Read every value below as a machine-learned estimate of what the stated method would give, not as a calculation or measurement. Some random noise has been added.

We report the estimated DFT-r2SCAN segregation energy (dopant energy at the best interface site minus that inside the semiconductor) for interstitial cobalt at an interface site in the TiB/Si(110) stack (remark: an idealized interface) as -2.41 eV.
Turning to the Cu(001)/ZrO2-terminated BaZrO3(001) (cubic perovskite structure) junction incorporating chlorine at an areal density of 5.7 nm^-2 (remark: not checked against measurements), the estimated DFT-r2SCAN relaxed separation work amounts to 0.20 J/m2.
Evaluating the binding energy Eb (energy cost of separating the pair) for neutral defects for interstitial Co next to interstitial Cr in zinc-blende AlAs (F-43m) with estimated DFT-HSE06 gives about 1.1 eV.
In the case of the Ca_Si–Te_Si pair in silicon, the E_bind for neutral pair from neutral constituents (isolated defects minus complex) from estimated DFT-HSE06 is about 2.7 eV.
We report the estimated DFT-HSE06 interstitial detachment energy (cost of moving the added interstitial far from the cluster, all species neutral) for the Hf_i defect bound to the dopant-decorated vacancy BiV in germanium as 2.9 eV.
For PtSi(111) (MnP structure) covered first with silicon at a dose of 1.1e15 cm^-2 and then with Sn(100) (remark: not checked against measurements), the relaxed film-substrate work of separation expected from estimated DFT-r2SCAN is 0.6 J/m2.
The estimated DFT-HSE06 number for the interstitial trapping energy (energy before capture minus energy after, neutral charge states throughout) of interstitial copper bound to a single Ga2V defect in silicon-I is 3.1 eV.
Estimated DFT-HSE06 predicts the E_b (neutral pair from neutral constituents, > 0 is attractive) for a zinc–nitrogen defect pair (Zn_{Ga}–Nᵢ) in gallium antimonide (GaSb) to be about 0.7 eV.
For a substitutional vanadium atom paired with a substitutional cobalt atom in Si (silicon), the estimated DFT-HSE06 pair binding energy for neutral pair from neutral constituents (positive means attraction) is 2.54 eV.
As for the dopant-decorated vacancy Mg4V in Si after capturing an interstitial platinum atom, the interstitial binding energy (relative to the existing neutral cluster and a distant neutral interstitial, positive if bound) with estimated DFT-HSE06 comes out at 2.8 eV.
Within the estimated DFT-r2SCAN approximation, the dopant segregation energy (best interface site relative to the semiconductor interior, negative if the interface is preferred) for the LaH2/Si(111) interface with the Se_Si substitutional defect (remark: an idealized interface) takes the value -1.3 eV.
The film-substrate work of separation (including relaxation, with the impurity remaining on the surface where it is more stable) obtained with estimated DFT-r2SCAN for NbN(001) (rock salt structure) coated with Au(111), with 9.4 fluorine atoms per square nanometre at the boundary (remark: not checked against measurements) is about 0.2 J/m2.
For the binding energy (positive if they attract) (between neutral defects) of the (V_Sn + Y_Sn) complex in cassiterite (SnO₂), estimated DFT-HSE06 yields -0.3 eV.
Turning to the complex formed when the titanium interstitial joins the vacancy-centred TeV cluster in α-germanium, the estimated DFT-HSE06 trapping energy (energy released when the neutral cluster binds one more neutral interstitial) amounts to 2.8 eV.
At the estimated DFT-r2SCAN level, the minimum segregation energy (interface minus semiconductor interior, at the most favourable site) for the Cr_i defect at the interface of Si(111) with an overlayer of ReSi (remark: an idealized interface) is -2.2 eV.
